Estimated by a model fitted to DFT

Calculations on TiSi2(111) [Fddd] on CsCl-type NdHg(100) with estimated r²SCAN+rVV10 yield a work of separation W_sep of 2.7 J/m^2.

Calculations on hexagonal LaSeF(10-12) on cubic ZrO2(111) with estimated r²SCAN+rVV10 yield a work of separation W_sep of 1 J/m^2.

With estimated r²SCAN+rVV10, we obtain for hexagonal ZrB2(10-11) on A15 Cr3Si(111) a work of separation W_sep of 4.1 J/m^2.

With estimated r²SCAN+rVV10, we obtain for cubic Laves phase PrPt2(111) on tetragonal MoO2(101) a work of separation W_sep of 3.3 J/m^2.

Calculations on rock-salt TmN(100) on tetragonal SnO(001) with estimated r²SCAN+rVV10 yield a work of separation W_sep of 0.5 J/m^2.

With estimated r²SCAN+rVV10, we obtain for the Bi(0001)/rock salt-type SrO(110) interface (remark: this method failed a lab check: a work of adhesion's change between two substrates) a work of separation W_sep of 0.6 J/m^2.

Calculations on cubic Mo3Si(111) on tetragonal NbP(101) with estimated r²SCAN+rVV10 yield a work of separation W_sep of 4 J/m^2.

Calculations on cubic Nb3Sn(111) on C15 NdPt2(100) with estimated r²SCAN+rVV10 yield a work of separation W_sep of 3.7 J/m^2.

With estimated r²SCAN+rVV10, we obtain for α-V2C(111) on body-centered tetragonal In(110) a work of separation W_sep of 2.7 J/m^2.

Calculations on chalcopyrite AgInTe2(110) on tetragonal SnO2(100) with estimated r²SCAN+rVV10 yield a work of separation W_sep of 0.7 J/m^2.

Calculations on Pm-3m CoGa(110) on Pm-3m YbPd(110) with estimated r²SCAN+rVV10 yield a work of separation W_sep of 2.4 J/m^2.

Calculations on orthorhombic ZrSi(010) on tetragonal PdHg(110) with estimated r²SCAN+rVV10 yield a work of separation W_sep of 2.2 J/m^2.

With estimated r²SCAN+rVV10, we obtain for β-Mo2N(100) on β′-TaRu(111) a work of separation W_sep of 4.3 J/m^2.

Calculations on cubic Pd3Sn(110) on tetragonal SrAu2O4(110) with estimated r²SCAN+rVV10 (remark: this method failed a lab check: work of separation) yield a work of separation W_sep of 2.4 J/m^2.

Calculations on hexagonal Re(10-10) on cubic CoGa(110) with estimated r²SCAN+rVV10 yield a work of separation W_sep of 4.1 J/m^2.

With estimated r²SCAN+rVV10, we obtain for perovskite KMgH3(100) on tetragonal AgLaOS(001) a work of separation W_sep of 1 J/m^2.